# Predictions of a model fitted to DFT (not first-principles results)

ML-r2SCAN gives Li2BaV4O12 (P4/nbm) an estimated minimum vertical gap between the valence and conduction bands of 3.37 eV.

ML-HSE06+D3 predicts that ordered Hg0.5Mg0.5O (C2/m, monoclinic) has an estimated minimum vertical gap between the valence and conduction bands of 3.49 eV.

ML-r2SCAN gives Y2Mg3Be2S9 (P-1) an estimated minimum vertical gap between the valence and conduction bands of 1.93 eV.

ML-r²SCAN+rVV10 predicts that Fr8Sb2Po (Immm, orthorhombic) has an estimated minimum vertical gap between the valence and conduction bands of 0.62 eV.

ML-HSE06 predicts that 1:2 ordered perovskite Ta2MgBa3O9 has an estimated minimum vertical gap between the valence and conduction bands of 5.01 eV.

ML-HSE06 predicts that Yb3NbMoO10 (C2/c) has an estimated minimum vertical gap between the valence and conduction bands of 3.81 eV.

ML-r²SCAN+U+rVV10 predicts that MgTeO4 (Cmcm, orthorhombic) has an estimated minimum vertical gap between the valence and conduction bands of 2.39 eV.

ML-r²SCAN+rVV10 predicts that Cs8Ni3BiP8S28 (C2/c) has an estimated minimum vertical gap between the valence and conduction bands of 0.77 eV.

ML-HSE06 gives Ga4Mg2Ge2Se9O3 (R3, rhombohedral) an estimated minimum vertical gap between the valence and conduction bands of 2.49 eV.

ML-HSE06 gives SnCdLi2Br6 (R3, rhombohedral) an estimated minimum vertical gap between the valence and conduction bands of 3.57 eV.

ML-HSE06 predicts that LuAgZrS4 (Pnma) has an estimated minimum vertical gap between the valence and conduction bands of 1.95 eV.

ML-r²SCAN+rVV10 gives SnMg3CeAs4 (Pnma, orthorhombic) an estimated minimum vertical gap between the valence and conduction bands of 0.38 eV.

ML-r²SCAN+rVV10 gives Pt3SrSe4 (R-3m, rhombohedral) an estimated minimum vertical gap between the valence and conduction bands of 0.74 eV.

ML-HSE06 gives Rb5GeP3 (Pnma, orthorhombic) an estimated minimum vertical gap between the valence and conduction bands of 1.59 eV.

ML-HSE06+D3 gives Al3AgP2Te2 (P-4m2, tetragonal) an estimated minimum vertical gap between the valence and conduction bands of 1.46 eV.

ML-r²SCAN+rVV10 predicts that InRb3OS2 (C2/m, monoclinic) has an estimated minimum vertical gap between the valence and conduction bands of 2.61 eV.

ML-r2SCAN gives BeAg2GeO4 (C2, monoclinic) an estimated minimum vertical gap between the valence and conduction bands of 1.11 eV.

ML-HSE06 gives FeTe7Se8O32 (P1, triclinic) an estimated minimum vertical gap between the valence and conduction bands of 2.72 eV.

ML-HSE06 gives C10H17F5ORuS2 (P-1, triclinic) an estimated minimum vertical gap between the valence and conduction bands of 4.34 eV.

ML-r²SCAN+U predicts that Tl2CoCl4Ni2 (C2/m, monoclinic) has an estimated minimum vertical gap between the valence and conduction bands of 2.16 eV.

ML-r²SCAN+U gives CaHoV2O6 (Pc) (remark: 4f levels left out) an estimated minimum vertical gap between the valence and conduction bands of 0.67 eV.

ML-HSE06 predicts that Mg5HgSe6 (C2/m) has an estimated minimum vertical gap between the valence and conduction bands of 1.70 eV.

ML-r2SCAN gives YIO7Se (P1, triclinic) an estimated minimum vertical gap between the valence and conduction bands of 3.70 eV.

ML-HSE06 gives Se32Mg32N2O4Mn4 (P-1) an estimated minimum vertical gap between the valence and conduction bands of 1.50 eV.

ML-HSE06 gives Na2P3 (Fmmm, orthorhombic) an estimated minimum vertical gap between the valence and conduction bands of 1.20 eV.

ML-r²SCAN+U gives KCuH4 (C2/c) an estimated minimum vertical gap between the valence and conduction bands of 3.31 eV.

ML-r2SCAN gives CaTe2Pd2Se3O18 (C2/c, monoclinic) an estimated minimum vertical gap between the valence and conduction bands of 1.69 eV.

ML-HSE06 predicts that LiLa2AgTe4 (P21) has an estimated minimum vertical gap between the valence and conduction bands of 1.55 eV.

ML-HSE06 gives Pb2CsTlCl6 (R3, rhombohedral) an estimated minimum vertical gap between the valence and conduction bands of 3.77 eV.

ML-PBEsol gives TiMgGaLaO6 (P42/nnm, tetragonal) an estimated minimum vertical gap between the valence and conduction bands of 2.62 eV.

ML-HSE06 gives SbOF3 (P-421m, tetragonal) an estimated minimum vertical gap between the valence and conduction bands of 4.29 eV.

ML-HSE06 gives K5H3Cl2 (C2/m, monoclinic) an estimated minimum vertical gap between the valence and conduction bands of 4.83 eV.